Machine-learning estimates, not calculations

We ran surrogate r²SCAN+rVV10 on PbO (100) with a ZnF2 (101) overlayer and found that its work of interfacial separation is 0.38 J/m^2.
We ran surrogate r²SCAN+rVV10 on Fm-3m KH(100) on Cmc21 BaZnF4(110) and found that its work of interfacial separation is 0.57 J/m^2.
When RuSb2 (010) with an AlSb (110) overlayer is calculated with surrogate r²SCAN+rVV10, the work of interfacial separation is 1.38 J/m^2.
When NiAl (110) with a Ti2AlC (0001) overlayer is calculated with surrogate r²SCAN+rVV10, the work of interfacial separation is 4.22 J/m^2.
We ran surrogate r²SCAN+rVV10 on ThO2 (111) with a LuPd (110) overlayer (remark: this method failed a lab check: work of separation) and found that its work of interfacial separation is 1.48 J/m^2.
When ZnF2 (110) with an Ir (111) overlayer is calculated with surrogate r²SCAN+rVV10 (remark: this method failed a lab check: work of separation), the work of interfacial separation is 0.75 J/m^2.
When I41md NbP(101) on R-3m KPrO2(0001) is calculated with surrogate r²SCAN+rVV10 (remark: this method failed a lab check: work of separation), the work of interfacial separation is 0.7 J/m^2.
We ran surrogate r²SCAN+rVV10 on the Ir (001)/C-ended W2C (110) (ζ-Fe2N structure) interface (remark: this method has passed no lab check, and failed one on pairs that react) and found that its work of separation (WoS) is 4.47 J/m^2.